Machine-learning estimates for known or invented materials:

## cubic lanthanum arsenide (Fm-3m), (1 0 0) facet
ML-RPBE results
E<sub>ads</sub>(H) from RPBE: 0.70 eV

## In5Te3 (Cmcm)
ML-r2SCAN+rVV10 results
plasma frequency ω<sub>p</sub>: 2.85 eV

## amorphous Hf55Al45 oxynitride with 45% N
ML-r2SCAN with HSE06's shift results
remark: a learned potential made the glass; this method failed a lab check
estimated E<sub>Tauc</sub>: 3.68 eV

## ZrSi<sub>2</sub> (001)–Re (0001) interface
ML-r2SCAN+rVV10 results
remark: this method failed a lab check
work of separation: 4.07 J m-2

## orthorhombic MnHg<sub>2</sub>Te<sub>3</sub> (Imm2)
ML-r2SCAN+rVV10 results
bulk modulus B<sub>0</sub>: 42.5 GPa

## YPd3 on 4H-SiC(000-1)
ML-r2SCAN with HSE06 band edges results
remark: this method failed a lab check
n-type SBH: 1.48 eV

## MgHg2CdF8 (I-4m2)
ML-r2SCAN meta-GGA results
hole eff. mass: 4.4 m_e

## Cd3Nb2O8 (Cmce)
ML-r2SCAN+U results
hole eff. mass: 2.85 m_e

## orthorhombic Sr<sub>2</sub>Pd<sub>3</sub>Al<sub>5</sub> (Ibam), (2 1 1) facet
ML-r2SCAN+rVV10 results
surface energy σ: 1.21 J m-2

## orthorhombic CsMgBeTe<sub>4</sub>As<sub>3</sub> (Ima2)
ML-r2SCAN+rVV10 results
formation energy: -0.48 eV/atom

## orthorhombic CrFe<sub>2</sub>NiB<sub>4</sub> (Pmma)
ML-r2SCAN meta-GGA results
plasma frequency ω<sub>p</sub>: 2.39 eV

## triclinic C<sub>5</sub>H<sub>5</sub>O<sub>4</sub>Cl (P1)
ML-r2SCAN+rVV10 results
shear modulus μ: 7.6 GPa

## LaAg7 (Fm-3m)
ML-r2SCAN meta-GGA results
formation energy: -0.06 eV/atom

## amorphous S<sub>69</sub>Sb<sub>22</sub>Se<sub>9</sub>
ML-HSE06 hybrid DFT results
remark: a learned potential made the glass
estimated bandgap without tail states: 1.94 eV

## monoclinic AcV<sub>3</sub>O<sub>9</sub> (P2<sub>1</sub>/m)
ML-r2SCAN meta-GGA results
isotopically pure average lattice thermal conductivity at 300 K (r2SCAN, BTE): 1.94 W/(m K)

## R32 Ni3Se2(10-11) on P21/m ZrSe3(001)
ML-r2SCAN+rVV10 results
remark: this method failed a lab check
work of separation: 0.45 J m-2

## cubic InNi<sub>14</sub>B<sub>8</sub>Ir<sub>9</sub> (Fm-3m)
ML-r2SCAN meta-GGA results
bulk modulus B<sub>0</sub>: 267 GPa

## rhombohedral Sc<sub>7</sub>NBr<sub>12</sub> (R-3), neutral vacancy on the nitrogen sublattice (V<sub>N</sub>), N-rich conditions
ML-r2SCAN meta-GGA results
ΔE<sub>f</sub>: 4.30 eV

## hexagonal Zr<sub>3</sub>Ta<sub>2</sub>As<sub>3</sub> (P6<sub>3</sub>/mcm), (10-11) facet
ML-r2SCAN meta-GGA results
workfunction: 3.62 eV

## LiNbO<sub>3</sub> (11−20)–K (110) interface
ML-r2SCAN+rVV10 with HSE06 band edges results
n-type SBH: 0.27 eV

## cubic Fr<sub>2</sub>AgBiI<sub>6</sub> (Fm-3m), (1 0 0) facet
ML-r2SCAN+rVV10 results
ionisation energy: 5.43 eV

## Al-terminated Ta<sub>2</sub>AlC (0001)–Co (0001) interface
ML-r2SCAN+rVV10 results
remark: this method failed a lab check
work of separation: 4.13 J m-2

## monoclinic B<sub>4</sub>Ru<sub>5</sub>Rh (C2/m), (5 1 0) facet
ML-RPBE results
E<sub>ads</sub>(C) from RPBE: 1.44 eV

## rhombohedral CaLa<sub>2</sub>GeO<sub>6</sub> (R-3)
ML-r2SCAN meta-GGA results
hole eff. mass: 1.74 m_e

## rhombohedral SrAg<sub>4</sub>C<sub>2</sub> (R-3m), (0001) facet
ML-r2SCAN meta-GGA results
workfunction: 3.84 eV

## amorphous Ge<sub>19</sub>Se<sub>37</sub>Te<sub>44</sub>
ML-HSE06 hybrid DFT results
remark: a learned potential made the glass
estimated bandgap without tail states: 1.65 eV

## monoclinic NaZrVO<sub>5</sub> (C2/c), native sodium interstitial (Na<sub>i</sub>)
ML-HSE06 hybrid DFT results
remark: further charges may be stable
acceptor ionization energy (0/−1): 4.23 eV

## orthorhombic ordered NiSb<sub>0.25</sub>As<sub>0.75</sub> (Cmcm)
ML-GGA-PBEsol results
bulk modulus B<sub>0</sub>: 146 GPa

## tetragonal Ba<sub>2</sub>Al<sub>2</sub>Se<sub>5</sub> (I-42m)
ML-r2SCAN meta-GGA results
shear modulus μ: 17.1 GPa

## amorphous Co<sub>21</sub>P<sub>13</sub>Si<sub>59</sub>Zr<sub>7</sub>
ML-r2SCAN meta-GGA results
remark: a learned potential made the glass
mass density: 4.74 g/cm3

## rhombohedral barium zincate (R-3m), (10-17) facet
ML-r2SCAN meta-GGA results
ionisation energy: 3.93 eV

## CeO<sub>2</sub> (110) on GaSb (111)A
ML-r2SCAN+rVV10 with HSE06 band edges results
VBO (film relative to the substrate): -2.85 eV